Crystal	Space group	System	Method	Remark	Result
AgScSiO4	I-4	-	ML-r2SCAN+U	-	predicted VBM–CBM gap 2.83 eV
Mg4Sc4Pd7Au4	No. 143	palladium diffusion via vacancies, path: the easiest	ML-r2SCAN on a learned potential's paths	-	activation energy for migration 0.91 eV
K2Tl2PbCl6	No. 12	-	ML-r2SCAN+rVV10	-	conduction-band effective mass 0.69 m0
PtSr/a-Al2O3 stack	-	-	ML-r2SCAN	a learned potential made the glass; this method failed a lab check	Φm,eff 3.34 eV
BaZrO3(100) (Pm-3m) grown on BN(0001) (P63/mmc)	-	-	ML-r2SCAN+rVV10 with HSE06 band edges	-	VBO (film relative to the substrate) 0.50 eV
AgZn2AlS4	No. 121	strontium on the silver site	ML-HSE06	further charges may be stable	ε(0/+) − Ev 3.11 eV
Ba3Pd7B2	R-3m	-	ML-r2SCAN, quasi-harmonic to first order	-	average linear CTE at 300 K (r2SCAN) 14.4 ×10⁻⁶ K⁻¹
Li4Ag3Se	P21/m	-	ML-r2SCAN	-	electrical resistivity at 300 K 17.9 uOhm cm